Estimates, from a fitted model

# ML-estimated tensile modulus [GPa]; ML-estimated mean atomic volume [Å³]; ML-estimated temperature of fusion [K]; ML-estimated Debye temperature [K]
SrCaSiAu is 68 26.5 1350 237
Ti0.9W0.1C is 480 10.42 3129 845
IrNb0.98V0.02 is 309 15.58 2598 339
Rh6TeO12 is 204 10.64 1591 450
Mo0.78V0.22C is 513 10.14 2697 784
Sr(HO)2 is 48.4 11.96 1016 337
Mo0.1V0.9 is 128 13.99 2018 389
Ba2ZnSbN is 54 28.6 1311 201
Pt0.7Rh0.3 is 234 14.66 1914 300
Ti0.61Nb0.39C is 499 10.66 3211 840
Fe2.7Ge1.3N0.86 is 178 11.40 1242 394
InC4Si4Fe2 is 264 11.45 1676 625
Mn0.2SiPd1.8 is 138 14.32 1380 282
Zr0.67Nb0.33C is 450 12.32 3418 716
AgZnGaSe3 is 60 23.8 1215 223
CrCoHo is 98 16.72 1384 259
SrAl4Se7 is 50 25.3 1395 244
Sr2Zn0.06Cu0.94O3 is 155 14.57 1987 439
La2SrGa2O7 is 187 13.11 1874 471
Ta3Nb3Cr6SnO26 is 263 11.02 2003 544
samarium disulfide (SmS2) is 107 21.0 1866 315
FeMn is 212 11.99 1645 448
La0.05Eu0.96Fe3.95Sb11.94 is 127 22.6 1172 286